Learned estimates of DFT results (not calculations):

Within an ML model of a dielectric-dependent hybrid + SOC, SrZrO3/NaTaO3 on BaSnO3(001) (remark: this method failed a lab check) is found to have a valence-band edge of the first layer above that of the second layer of -0.52 eV.
BaTiO3/KSbO3 on NdAlO3(001) was studied in an ML model of a dielectric-dependent hybrid + SOC (remark: this method failed a lab check), where its valence-band edge of the first layer above that of the second layer equals 0.99 eV.
Within an ML model of a dielectric-dependent hybrid + SOC, the junction between β-In0.5Ga1.5O3 and β-AlIn0.5Ga0.5O3 on β-Ga2O3(010) (remark: this method failed a lab check) is found to have a valence-band edge of the first layer above that of the second layer of 0.09 eV.
Within an ML model of a dielectric-dependent hybrid + SOC, the junction between PbTiO3 and AgTaO3 on SrSnO3(001) (remark: this method failed a lab check) is found to have a valence-band edge of the first layer above that of the second layer of 0.52 eV.
Within an ML model of a dielectric-dependent hybrid + SOC, KTaO3/KTa0.25Nb0.75O3 on KTa0.25Sb0.75O3(001) (remark: this method failed a lab check) is found to have a valence-band edge of the first layer above that of the second layer of -0.15 eV.
Within an ML model of a dielectric-dependent hybrid + SOC, the junction between PbZr0.25Ge0.75O3 and Ba0.5Ca0.5Hf0.25Sn0.75O3 on YInO3(001) (remark: this method failed a lab check) is found to have a valence-band edge of the first layer above that of the second layer of 1.32 eV.
Within an ML model of a dielectric-dependent hybrid + SOC, the junction between La0.5Y0.5Ga0.5Lu0.5O3 and KTaO3 on Ca0.5Pb0.5Sn0.5Ti0.5O3(001) (remark: this method failed a lab check) is found to have a valence-band edge of the first layer above that of the second layer of 0.33 eV.
the junction between β-Ga2O3 and β-Al1.5Ga0.5O3 on β-AlIn0.5Ga0.5O3(010) was studied in an ML model of a dielectric-dependent hybrid + SOC (remark: this method failed a lab check), where its valence-band edge of the first layer above that of the second layer equals 0.16 eV.
Within an ML model of a dielectric-dependent hybrid + SOC, β-AlIn0.25Ga0.75O3/β-AlGaO3 on β-Ga2O3(−201) (remark: this method failed a lab check) is found to have a valence-band edge of the first layer above that of the second layer of 0.14 eV.
Within an ML model of a dielectric-dependent hybrid + SOC, the junction between KTaO3 and PbHfO3 on La0.5Bi0.5ScO3(001) (remark: this method failed a lab check) is found to have a valence-band edge of the first layer above that of the second layer of -0.85 eV.
PbZr0.5Ti0.5O3/Sr0.5Pb0.5SnO3 on BaTiO3(001) was studied in an ML model of a dielectric-dependent hybrid + SOC (remark: this method failed a lab check), where its valence-band edge of the first layer above that of the second layer equals 0.47 eV.
Within an ML model of a dielectric-dependent hybrid + SOC, the junction between β-Al0.75In0.5Ga0.75O3 and β-Al1.5In0.25Ga0.25O3 on β-Al0.5In0.25Ga1.25O3(001) (remark: this method failed a lab check) is found to have a valence-band edge of the first layer above that of the second layer of 0.39 eV.
β-Al0.5In0.25Ga1.25O3/β-Al1.5In0.5O3 on β-Ga2O3(010) was studied in an ML model of a dielectric-dependent hybrid + SOC (remark: this method failed a lab check), where its valence-band edge of the first layer above that of the second layer equals 0.33 eV.
the junction between Ba0.5Sr0.5Zr0.5Ti0.5O3 and LaScO3 on NaSbO3(001) was studied in an ML model of a dielectric-dependent hybrid + SOC (remark: this method failed a lab check), where its valence-band edge of the first layer above that of the second layer equals -0.22 eV.
Within an ML model of a dielectric-dependent hybrid + SOC, the junction between β-Al1.25Ga0.75O3 and β-In0.5Ga1.5O3 on β-Al0.25Ga1.75O3(001) (remark: this method failed a lab check) is found to have a valence-band edge of the first layer above that of the second layer of -0.36 eV.
Within an ML model of a dielectric-dependent hybrid + SOC, the junction between β-Al0.75In0.25GaO3 and β-AlGaO3 on β-Al0.5In0.5GaO3(001) (remark: this method failed a lab check) is found to have a valence-band edge of the first layer above that of the second layer of 0.07 eV.